* orthorhombic Ca2Ta3NbBi4O18 in Cmc21: ML-r²SCAN electronic permittivity by r2SCAN 5.15